Machine-learning estimates, not calculations

tetragonal V₃S(110) grown on cubic Cu₁₅Si₄(100) | ML-r2SCAN+rVV10 | work of separation per unit area: 2.68 J m-2
hexagonal MgB₂(0001) grown on hexagonal ThIr₅(0001) | ML-r2SCAN+rVV10 | work of separation per unit area: 5.86 J m-2
P63/mmc PtSb(10-11) on P63/mmc Tc(10-10) | ML-r2SCAN+rVV10 | work of separation per unit area: 3.2 J m-2
rhombohedral Sb₂Te₂Se(0001) grown on rhombohedral CsICl₂(011̄2) | ML-r2SCAN+rVV10 | work of separation per unit area: 0.16 J m-2
cubic NdTe(100) grown on cubic FeNi₃(100) | ML-r2SCAN+rVV10 | work of separation per unit area: 2.41 J m-2
hexagonal Zr₅Si₃(0001) grown on hexagonal Sc₅Ge₃(0001) | ML-r2SCAN+rVV10 | work of separation per unit area: 3.56 J m-2
tetragonal MoSi₂(110) grown on trigonal AgScSe₂(101̄0) | ML-r2SCAN+rVV10 (remark: this method failed a lab check: work of separation) | work of separation per unit area: 1.55 J m-2
cubic ScNi₂(110) grown on cubic LiBr(100) | ML-r2SCAN+rVV10 (remark: this method failed a lab check: work of separation) | work of separation per unit area: 0.78 J m-2